# Learned estimates of DFT results for materials that may not exist (not first-principles results)

Compound, Space group, Functional, Debye temperature (Θ_D) [K]
Ge2 Mg2 Rh1, P4/mbm, ML-r²SCAN, 382
Hf15TaO32, P1, ML-r²SCAN, 467
Rh2 Sr5 Y1, Immm, ML-r²SCAN, 174
Al1 Ca3 Cu11 Ir2 Zn2, C2/m, ML-r²SCAN, 302
Ag2 Ir1 O6 Zn1, Fm-3m, ML-r²SCAN, 358
Mn18 Th3 Ti2 Zr3, Cm, ML-r²SCAN, 363
Co1 Pb4 Sr2 Te2, Pmmm, ML-r2SCAN+rVV10, 175
SrCa2C2SeO10, R-3, ML-r²SCAN, 436
Na5 O6 Re1, Cmcm, ML-r²SCAN, 428
Ga1 In1 N2 Y4, P-6m2, ML-r²SCAN, 384
Ag4 Ga9 Pr2 Zn2, P4/mmm, ML-r²SCAN, 248
Ca2 Cu1 Fe1 O6 Pb2, Pnc2, ML-r2SCAN+U, 304